Values estimated by a neural network for known or invented materials.

LiKCdGa2S5 [C222, No. 21] was studied in ML-r2SCAN+rVV10, where its K0 equals 42 GPa.